Calculated results with some random noise added

- monoclinic HfO2, Si_Hf substitution paired with substitutional zirconium on the hafnium sublattice: approximate HSE06 ε(+1/0) referenced to the valence band edge 0.59 eV
- 4H-SiC, B_C-V_C complex: approximate HSE06 +1/0 level relative to the VBM 1.97 eV